# Values estimated by a neural network

[ML-r²SCAN+rVV10, without spin-orbit coupling, over all directions] BeMg4Ba2S8 [Cmcm]: electron band mass = 0.8 mₑ
[ML-r²SCAN] Cu4GaMn [F-43m]: bulk elastic modulus = 134 GPa
[ML-HSE06 with spin–orbit coupling] junction between InAsSb (25% Sb) and In0.5Al0.5As0.625P0.375, (001) orientation, at the in-plane lattice constant of InP (remark: this method failed a lab check): ΔEc (second layer relative to the first layer) = 0.8 eV
[ML-r²SCAN+rVV10] SnBa3S [Pm-3m]: shear modulus G = 21 GPa
[ML-HSE] C7H18N2 [Cmc21], Al on H's site (remark: further charges may be stable): (0/-1) level relative to the valence band maximum = 4.5 eV
[ML-r²SCAN] Ir8Fe3Ge [C2]: bulk elastic modulus = 282 GPa
[ML-r²SCAN] Rh4TiHf2P4 [Pm]: plasma frequency ωp = 2.0 eV
[ML-HSE] Tb2SeS2 [Immm]: formation energy = -2.3 eV per atom
[ML-r²SCAN+U] Mn3Ca4SbO12 [P-1]: plasma frequency ωp = 1.9 eV
[ML-r²SCAN] Zr2Sc3N4 [C2/m]: bulk elastic modulus = 183 GPa
[ML-r²SCAN+rVV10 with HSE06 band edges] 1L-BiOBr on a Sn(101) electrode (remark: this method failed a lab check): n-type SBH = -0.4 eV
[ML-HSE] ZnCs4GeSb2Te2 [Pccm]: estimated band gap = 1.3 eV
[ML-r²SCAN+rVV10] R3m KNO3(11-20) on P-6m2 InSe(0001) (remark: this method failed a lab check): work of separation = 0.2 J/m^2
[ML-r²SCAN] a-Si92N8 (mass density 2.263 g cm⁻³) (remark: a learned potential made the glass): dielectric constant κ (static) = 16
[ML-r²SCAN+rVV10] amorphous Zn46Y33Lu12Ni9 oxide (remark: a learned potential made the glass): volumetric mass density = 6.0 g/cm3
[ML-r²SCAN+D3] a-Sb20Si21Ge7Te24Se28 (remark: a learned potential made the glass): ΔE_form = -0.1 eV per atom
[ML-r²SCAN with hybrid band edges] amorphous Si0.8Ta0.2O1.28N0.55 in contact with 1L-WS2 (remark: a learned potential made the glass; this method failed a lab check): ΔEc (insulator relative to the semiconductor) = 1.4 eV
[ML-r²SCAN+rVV10 with HSE06 band edges] Fm-3m ZrO2(110) on R-3m KNdTe2(10-14) (remark: 4f levels left out): ΔEv (film relative to the substrate) = -3.1 eV
[ML-r²SCAN] TaFe2Ca2N5 [P1]: electron band mass = 3 mₑ
[ML-r²SCAN] PtRh5Hf2C [I4mm]: bulk elastic modulus = 251 GPa
[ML-HSE06 with spin-orbit coupling] GaHg2AgTe4 [I-42m]: estimated band gap = 0.3 eV
[ML-r²SCAN+rVV10 with HSE06 band edges] AlB2(0001) [P6/mmm] contact to CdZnTe2(001) [P-4m2] [zincblende (100)] (remark: this method failed a lab check): n-type SBH = 1.1 eV
[ML-r²SCAN+rVV10] C5H8FS3 [C2/m]: shear modulus G = 6 GPa
[ML-r²SCAN] face-centered cubic Zn, dilute solid solution of lanthanum: solution energy E_sol (elemental solute reference) = 0.2 eV